A fitted model's guesses (not calculations)

When an Y5Sn3 contact on Ge(111) is calculated with ML-DFT-r2SCAN, the interfacial energy is -0.33 J m-2.